Neural-network predictions:

ML-r2SCAN+U run on MnSnPbF6 [Pbam, No. 55] finished: vibrational free energy at 50 K = 35.3 meV atom⁻¹
ML-r2SCAN run on ZnScAsS [R3m] finished: vibrational free energy at 50 K = 34.5 meV atom⁻¹
ML-r2SCAN run on RbSi(P2O7)F [P2_1, No. 4] finished: vibrational free energy at 50 K = 95.4 meV atom⁻¹
ML-r2SCAN run on Na8PtO6 [R-3, No. 148] finished: vibrational free energy at 50 K = 52.2 meV atom⁻¹
ML-r2SCAN run on K2PdO3 [P63/mcm] finished: vibrational free energy at 50 K = 55.3 meV atom⁻¹
ML-r2SCAN run on Sr2CdZn2S5 [I-4m2, No. 119] finished: vibrational free energy at 50 K = 31.5 meV atom⁻¹
ML-r2SCAN run on Er2NiLa4O10 [P2_1/c, No. 14] finished: vibrational free energy at 50 K = 50.9 meV atom⁻¹
ML-r2SCAN run on Ac2WO6 [P2_12_12_1, No. 19] finished: vibrational free energy at 50 K = 58.2 meV atom⁻¹